Task: estimate the ML-r²SCAN+rVV10 with HSE06 band edges result for orthorhombic nickel monosilicide (001)/trigonal SrMg2Bi2(0001) (remark: this method failed a lab check).
Answer: n-type Schottky barrier 0.52 eV

Q: What does ML-r²SCAN on a learned potential's paths give for V_{Mg} migration in MgCN2 (space group I-42d) (ion charge: 2, path: the easiest)?
A: The migration barrier is 0.73 eV.

Task: estimate the ML-r²SCAN+rVV10 result for a-Si–C–N–H (11 at.% Si, 55 at.% C, 12 at.% N and 22 at.% H, density 2.322 g/cm³) (remark: a learned potential made the glass).
Answer: energy of formation ΔE_f 0.07 eV atom⁻¹

Q: What does ML-DFT-r2SCAN give for ScPd4Zn3 (space group P4/mmm)?
A: The G is 46.2 GPa.

Q: What does ML-DFT-r2SCAN give for a film of Ni2Ga3 on AlGaN2(0001)?
A: The areal energy density of the interface is 1.71 J/m2.

Q: What does ML-r²SCAN+rVV10 give for the bismuth(0001)–ML platinum disulfide interface?
A: The unrelaxed work of separation W_sep is 0.33 J/m2.

Task: estimate the ML-DFT-HSE06 result for a substitutional Cl impurity at the O site in GaSiO3 (space group P-31m) (remark: further charges may be stable).
Answer: (0/−) defect level above the top of the valence band 4.47 eV

Task: estimate the ML-DFT-r2SCAN result for Zr2Li3 (space group Cmce).
Answer: plasma frequency 2.71 eV

Task: estimate the ML-HSE06 + spin-orbit coupling result for an In0.6875Al0.1875Ga0.125P/In0.6875Ga0.3125As0.8125Sb0.1875 heterostructure grown on InAs(001) (remark: this method failed a lab check).
Answer: valence-band offset (first layer minus the second layer) -0.41 eV

Task: estimate the ML-r²SCAN+rVV10 result for a-SiCaZrOxNy (Si:Ca:Zr = 59:21:20, O:N = 45:55) (remark: a learned potential made the glass).
Answer: energy of formation ΔE_f -2.13 eV atom⁻¹

Task: estimate the ML-r²SCAN+rVV10 result for bcc sodium(100) on a silicon carbide (100) [F-43m] substrate (remark: this method failed a lab check).
Answer: work of separation 2.12 J/m2

Q: What does ML-r²SCAN+rVV10 give for CoTe2I (space group P-1)?
A: The estimated VBM–CBM gap is 0.00 eV.

Q: What does ML-r²SCAN+U and HSE06 give for CrMoO4F (space group P4/nmm)?
A: The static ε_r is 7.9.

Task: estimate the ML-DFT-HSE06 result for Sc4Tl2SiAg2Te4S6 (space group P2_1).
Answer: estimated VBM–CBM gap 1.57 eV

Task: estimate the ML-HSE06 + spin-orbit coupling result for GaN/Ga0.1875Al0.8125P on Mg0.0625Zn0.9375O(0001) (remark: this method failed a lab check).
Answer: conduction-band offset (second layer minus the first layer) -0.09 eV

Q: What does ML-DFT-r2SCAN give for a (130) slab of LaCu (space group Cmcm)?
A: The E_vac − E_F is 2.85 eV.